Estimated by a model fitted to DFT

estimated r²SCAN+rVV10 run on fcc Pt(110) on top of 1T-PtTe₂(0001) finished: separation work = 2.12 J m-2
estimated r²SCAN+rVV10 run on orthorhombic YF₃(010) on top of cubic MgSe₂(110) finished: separation work = 0.65 J m-2